Rough figures, taken from calculations and perturbed at random

alpha-Al2O3, Y replacing Al next to La replacing Al (Y_Al–La_Al) by approximate DFT-HSE06 -> transition level below conduction band (+2/+1) 7.67 eV
GaAs, vacancy on the Ga sublattice next to Zn replacing Ga (V_Ga–Zn_Ga) by approximate DFT-HSE06 (remark: the host may rearrange around Zn_Ga–v_Ga(-1); Zn_Ga–v_Ga can rearrange into a lower defect) -> transition level below conduction band (-1/-2) 0.73 eV
m-HfO2, H interstitial defect next to a vacancy on the O sublattice (H_i–V_O) by approximate DFT-HSE06 -> transition level below conduction band (-1/-2) 0.53 eV
4H-SiC (P63mc), B on Si's site by approximate DFT-HSE06 -> transition level below conduction band (0/-1) 2.72 eV
GaN, vacancy on the Ga sublattice next to C replacing Ga (V_Ga–C_Ga) by approximate DFT-HSE06 -> transition level below conduction band (-1/-2) 0.88 eV
C (Fd-3m), Al on C's site by approximate DFT-HSE06 -> transition level below conduction band (0/-1) 4.58 eV